Surrogate-model predictions

## θ-alumina (space group C2/m), Cr(i)-La(Al) pair
estimated hybrid DFT (HSE06) results
remark: shallow levels aren't counted
E(2+/+) - E_VBM: 2.68 eV

## ferroelectric orthorhombic hafnium oxide, N(O)-B(Hf) pair
ML-predicted hybrid DFT (HSE06) results
remark: shallow levels aren't counted
E(4-/8-) - E_VBM: 6.08 eV

## 4H-silicon carbide, Si(C)-Pt(C) pair
ML-estimated hybrid DFT (HSE06) results
remark: shallow levels aren't counted
E(-/2-) - E_VBM: 3.03 eV